Surrogate-model predictions for real and hypothetical materials (not simulated directly).

formula	symmetry	case	functional	remark	result
RhIn/β-Ga2O3(001)	-	-	ML-r²SCAN	-	interfacial energy γ 1.37 J m⁻²
ruthenium containing dissolved niobium at 700 kelvin	-	-	ML-r²SCAN	-	intergranular segregation free energy -0.32 eV
Ga0.5In0.5As/Al0.25In0.75As heterostructure on a (001) AlAs0.25Sb0.75 substrate	-	-	ML-HSE06 with spin–orbit coupling	this method failed a lab check	VBM of In0.5Ga0.5As relative to In0.75Al0.25As 0.21 eV
Rb2AgNbS4	Fddd, No. 70	F interstitial (F_i), in the growth that favours it most	ML-r2SCAN+rVV10 with HSE06 band edges	further charges may be stable	defect formation enthalpy with the Fermi energy at midgap 1.26 eV
PdBi2 contact to single-layer h-BN	-	-	ML-r2SCAN+rVV10 with HSE06 band edges	this method failed a lab check	Schottky barrier Φn 2.48 eV
Mo	Im-3m	dilute Ge solute	ML-r²SCAN	-	solution enthalpy referenced to the pure solute element -0.04 eV
Y3RuSb4	P63/mmc	-	ML-r²SCAN	-	bulk elastic modulus 73 GPa
Y6Rh5Pd	Cmmm	-	ML-r²SCAN	-	intrinsic resistivity at 300 K 11.9 μΩ·cm
HgNiTa4O12	Cmmm, No. 65	(100) surface	an ML model of the study of adsorption in HSE06 (starting from r2SCAN's structures)	-	DFT-HSE06 adsorption energy of atomic oxygen 3.23 eV
Sr3MgSe2S3	P63/m, No. 176	(10-10) surface	ML-r2SCAN+rVV10	-	ionisation energy 3.93 eV
Sb-Ni-Mg-Ge glass (30 at.% Ni, 21 at.% Mg and 16 at.% Ge, balance Sb)	-	-	ML-r2SCAN with HSE06's shift	a learned potential made the glass; this method failed a lab check	estimated Tauc optical gap 1.57 eV
NiPtSn2	P-3m1	-	ML-r²SCAN	-	ωp 6.81 eV
silicon zirconium aluminum oxide glass (Si0.65Zr0.19Al0.16O1.92)	-	-	ML-r2SCAN+rVV10	a learned potential made the glass	formation energy per atom (E_form) -3.10 eV atom⁻¹
ScRhIrSn	F-43m	-	ML-r²SCAN	-	ωp 4.24 eV
LaCeCu2O2Te2	P4mm, No. 99	-	ML-r²SCAN	-	direction-averaged coefficient of linear thermal expansion (CLTE) at 300 K 15.2 ×10⁻⁶ K⁻¹
RhCrSnAs4	Imma, No. 74	-	ML-HSE06	-	estimated band gap 0.00 eV
MoAg2O4	I41/a, No. 88	N on the O site (NO)	ML-HSE06	further charges may be stable	(0/-) charge transition level above the VBM 1.08 eV
RhGa	Pm-3m	(110) surface	an ML model of the study of adsorption in HSE06+D4 (starting from r2SCAN's structures)	-	HSE06+D4 adsorption energy of hydrogen -0.40 eV
Y4SePS2	Im-3m, No. 229	-	ML-r²SCAN	-	bulk elastic modulus 92 GPa
Mn2Co6Si3Ni7Ge3	Cmcm	-	ML-r²SCAN	-	estimated band gap 0.00 eV
Sr0.5Ca0.5SnO3/Ba0.5Pb0.5Hf0.75Sn0.25O3 on K0.5Na0.5NbO3(001)	-	-	an ML model of a dielectric-dependent hybrid with spin–orbit coupling	this method failed a lab check	CBM of Ba0.5Pb0.5Hf0.75Sn0.25O3 relative to Sr0.5Ca0.5SnO3 0.43 eV
MgSiN2	Pna21	Mg migration by the vacancy mechanism, charge: 2, path: the easiest	ML-HSE06 on a learned potential's paths	-	barrier height for migration 0.62 eV
Bi2Ti2O7	C2/m, No. 12	P on the O site (PO)	ML-HSE06	further charges may be stable	(0/-) charge transition level above the VBM 2.14 eV
Ag2CdSiSeS3	Cm, No. 8	-	ML-r²SCAN	-	r2SCAN high-frequency relative permittivity 6.17
two-layer Hg2CuO2Br2	-	-	ML-r2SCAN+rVV10	this method failed a lab check	interfacial work of separation 0.322 J m⁻²
V10In6C	C2/m, No. 12	-	ML-r²SCAN	-	ωp 1.43 eV
amorphous Hf50La28Zr22 oxide	-	-	ML-r2SCAN with HSE06's shift	a learned potential made the glass; this method failed a lab check	estimated Tauc optical gap 5.34 eV
CoMnF6	P-1	-	ML-r2SCAN+U	without LO-TO splitting	maximum zone-center phonon frequency (no LO-TO splitting) 615 cm⁻¹
KP4N7	Pnma	Co on N's site	an ML model of the study of a defect (r2SCAN, against HSE06's band edges)	further charges may be stable	defect formation enthalpy at mid-gap EF under the growth conditions most favourable to the defect 3.38 eV
RbSrBe2(BO3)2F	P-31c, No. 163	at 300 K	ML-r²SCAN	-	phonon thermal conductivity of the isotopically pure crystal 3.02 W m-1 K-1
strontium hydride bromide (001) on strontium fluoride (110)	-	-	ML-r2SCAN+rVV10	this method failed a lab check	separation work 0.25 J m⁻²
amorphous As20Te80	-	-	an ML model of a learned potential	-	ρ_mass 5.68 g/cm3